Estimates, from a fitted model

Columns: ML-estimated bulk modulus [GPa]; ML-estimated thermal conductivity k [W/(m K)]; ML-estimated formation enthalpy [eV per atom]; ML-estimated linear thermal expansion coefficient [10⁻⁶ K⁻¹]
Co3AgN (cobalt silver nitride), 180 10 0.07 12
Y0.992Bi0.008As0.994Se0.006O4, 140 9 -2.69 5.3
SrCo0.8Cu0.2O2 (P3121), 100 2.2 -2.15 12
LiMnF3, 74 2.6 -3.05 20
PtAgEuNa2O5, 90 2.6 -1.67 12
CdI (cadmium iodide), 20 0.74 -0.51 38
Mg0.87Fe0.13O (magnesium iron oxide), 160 7.6 -2.86 11
Cu(BrO3)2, 23 2.1 -0.17 28
Nb2.7V0.3In0.539Te4, 74 1.4 -0.55 12
CdH3Rb, 19 1.9 -0.13 27
Ce2IrPt8, 190 16 -0.73 9
MgTeO4, 150 18 -1.88 6.7
In3AsS3, 34 1.7 -0.62 10
SrLa2O4, 90 1.9 -3.52 13
NaZnO2 (sodium zinc oxide), 74 5.0 -1.57 16
GdPt0.2Pd2.8B0.44 (gadolinium platinum palladium boride), 150 15 -0.81 12
CePtP (cerium platinum phosphide), 110 2.6 -1.44 12
Au0.1Pt0.9Te2 (gold platinum telluride), 61 9 -0.27 12
Ca4CdGe6O17, 110 2.6 -2.42 8
C3Na, 39 14 0.16 27
AlBGa, 110 78 -0.05 14
YCl2F, 37 2.6 -3.24 19
Ba0.7Sr0.3Br2, 26 0.64 -2.56 31
In2Ag8S7 (indium silver sulfide), 48 0.35 -0.31 18
Zr-Co-Fe compound ZrCoFe, 150 13 -0.33 10
HfNa2TeO6, 140 3.5 -2.33 10
La4RuH6 (lanthanum ruthenium hydride), 61 4.7 -0.63 12
Mn3V2Te8 (manganese vanadium telluride) (Cmce, No. 64), 30 1.3 -0.45 17
La-Ir-Tl compound La2IrTl8 (P4/mmm, No. 123), 57 21 -0.31 17
K2As3 (potassium arsenide) (Fmmm, No. 69), 19 1.3 -0.46 28
Lu2Ga4O9 (lutetium gallium oxide) (Pbam, No. 55), 180 6.6 -2.82 7.9
B2Ir (Pmmn, No. 59), 310 36 -0.16 6.9